According to ML-DFT-r2SCAN, Hf2N2O [Immm, orthorhombic] has a m* (hole polaron) of 0.9 m₀.
According to ML-r²SCAN+rVV10 and r²SCAN, B2Mg2Te5 [P-3m1, trigonal] has a m* (hole polaron) of 0.7 m₀.
According to ML-r²SCAN+rVV10 and r²SCAN, Ag3TaSe4 [P-43m] has a m* (hole polaron) of 0.8 m₀.
According to ML-DFT-r2SCAN, layered hexagonal MgMoN2 has a m* (hole polaron) of 0.4 m₀.
According to ML-DFT-r2SCAN, LiHgAs [Pn-3] has a m* (hole polaron) of 0.30 m₀.
At the ML-r²SCAN+rVV10 and r²SCAN level, HfTeSe4 [Cmc21] shows a m* (hole polaron) of 0.4 m₀.
At the ML-DFT-r2SCAN level, MgB2C2 [Cmce] shows a m* (hole polaron) of 0.9 m₀.
At the ML-DFT-r2SCAN level, Bi4O12Sn3 [I-43d, cubic] shows a m* (hole polaron) of 8 m₀.
According to ML-DFT-r2SCAN, Al5O24Sm11 [C2, monoclinic] has a m* (hole polaron) of 10 m₀.
According to ML-DFT-r2SCAN, AsBCs3P [Cc, monoclinic] has a m* (hole polaron) of 4 m₀.
At the ML-DFT-r2SCAN level, Ag2Ge3Li6Se12Si [P1, triclinic] shows a m* (hole polaron) of 1.4 m₀.
According to ML-DFT-r2SCAN, Ba7Al14SiC15 [C2/c] has a m* (hole polaron) of 1.7 m₀.
According to ML-DFT-r2SCAN, BHo3S6 [P21/m] has a m* (hole polaron) of 1.2 m₀.
At the ML-DFT-r2SCAN level, Al2Mg3MoO9 [P-3m1, trigonal] shows a m* (hole polaron) of 4 m₀.
At the ML-DFT-r2SCAN level, C3Lu2N6 [R-3c, rhombohedral] shows a m* (hole polaron) of 6 m₀.
At the ML-DFT-r2SCAN level, NdO4Os [Pna2_1, orthorhombic] shows a m* (hole polaron) of 5 m₀.
At the ML-r²SCAN+rVV10 and r²SCAN level, Mg3Se10Te5Zn12 [R-3m, rhombohedral] shows a m* (hole polaron) of 1.0 m₀.
According to ML-r²SCAN+rVV10 and r²SCAN, AgLa4Na3Ni4S12 [P31c, trigonal] has a m* (hole polaron) of 3.6 m₀.
According to ML-DFT-r2SCAN, CaHfV2O8 [I-4m2] has a m* (hole polaron) of 12 m₀.
According to ML-DFT-r2SCAN, As3BiF5KZn5 [P2_1, monoclinic] has a m* (hole polaron) of 1.3 m₀.
According to ML-r²SCAN+rVV10 and r²SCAN, Cs2KIn7SnCl14 [R-3] has a m* (hole polaron) of 7 m₀.
At the ML-r²SCAN+rVV10 and r²SCAN level, GaITe [Pnnm, orthorhombic] shows a m* (hole polaron) of 0.8 m₀.
According to ML-DFT-r2SCAN, La4MgO4Se4Sr [Pnma, orthorhombic] has a m* (hole polaron) of 2.2 m₀.
At the ML-DFT-r2SCAN level, NiSnTi [F-43m, cubic] shows a m* (hole polaron) of 1.5 m₀.
At the ML-DFT-r2SCAN level, OsTe2 [Pnnm, orthorhombic] shows a m* (hole polaron) of 0.4 m₀.
According to ML-DFT-r2SCAN, B2Ba3S6 [C2/c, monoclinic] has a m* (hole polaron) of 4 m₀.
At the ML-r²SCAN+rVV10 and r²SCAN level, Ba2BiCa2OSb [I4mm, tetragonal] shows a m* (hole polaron) of 0.4 m₀.
At the ML-DFT-r2SCAN level, K2O9Ti4 [C2/m, monoclinic] shows a m* (hole polaron) of 18 m₀.
According to ML-DFT-r2SCAN, Tb4N2S3 [C2/m] has a m* (hole polaron) of 1.0 m₀.
According to ML-r²SCAN+rVV10 and r²SCAN, Rb2Sb2Sn [Ibam, orthorhombic] has a m* (hole polaron) of 1.3 m₀.
According to ML-DFT-r2SCAN, Ag3Li3P2S8 [P1, triclinic] has a m* (hole polaron) of 1.8 m₀.
At the ML-r²SCAN+rVV10 and r²SCAN level, Ag2CdSSe3Sn [Cm, monoclinic] shows a m* (hole polaron) of 0.6 m₀.